Machine-learning estimates, not calculations

Crystal & Method & Remark & Work of separation [J/m²] \\
\hline
film of I4$_1$md TaP(001) on Pnma ZrPtGe(001) & ML-estimated r²SCAN+rVV10 & - & 4.43 \\
film of Pt(001) on Ti-terminated Ti$_2$GaC(0001) & ML-estimated r²SCAN+rVV10 & this method has passed no lab check, and failed one on pairs that react & 6.73 \\
film of P2$_1$/m TaS$_3$(10$\bar{2}$) on Fm$\bar{3}$m TiC(100) & ML-estimated r²SCAN+rVV10 & - & 0.51 \\
film of Pnma Co$_2$Si(100) on Pm$\bar{3}$n W(100) & ML-estimated r²SCAN+rVV10 & - & 6.01 \\
film of Fm$\bar{3}$m K$_2$S(110) on Pm$\bar{3}$m CsBr(110) & ML-estimated r²SCAN+rVV10 & - & 0.29 \\
film of P2$_1$/m TaS$_3$(10$\bar{1}$) on Fm$\bar{3}$m Ni(111) & ML-estimated r²SCAN+rVV10 & - & 1.57 \\
film of P2$_1$2$_1$2$_1$ As$_2$O$_5$(100) on F$\bar{4}$3m AlSb(100) & ML-estimated r²SCAN+rVV10 & - & 2.82 \\
Pnma IrGe(101) on Im-3m Nb(110) & ML-estimated r²SCAN+rVV10 & - & 4.49 \\
film of Cmcm FeAl$_6$(001) on Pm$\bar{3}$n Mo$_3$Si(110) & ML-estimated r²SCAN+rVV10 & - & 4.68 \\
film of P4/mmm MnAl(001) on Fd$\bar{3}$m Si(111) & ML-estimated r²SCAN+rVV10 & this method failed a lab check: work of separation & 3.34 \\
film of F$\bar{4}$3m GaSb(100) on Pm$\bar{3}$m RbCaF$_3$(110) & ML-estimated r²SCAN+rVV10 & - & 0.48 \\
film of Fm$\bar{3}$m Ag(111) on I4/mmm HfH$_2$(101) & ML-estimated r²SCAN+rVV10 & - & 1.88 \\
film of P6/mmm VB$_2$(10$\bar{1}$1) on P2$_1$/c As$_2$S$_3$(010) & ML-estimated r²SCAN+rVV10 & this method failed a lab check: work of separation & 1 \\
film of Pd(111) on Ta-terminated Ta$_2$N(0001) & ML-estimated r²SCAN+rVV10 & this method has passed no lab check, and failed one on pairs that react & 5.62 \\
film of Pm$\bar{3}$m BaNbO$_3$(110) on R$\bar{3}$m Ba$_3$V$_2$O$_8$(01$\bar{1}$2) & ML-estimated r²SCAN+rVV10 & this method failed a lab check: work of separation & 1.36 \\
Fm-3m Cu(111) on I4/m Nb4N5(100) & ML-estimated r²SCAN+rVV10 & - & 2.13 \\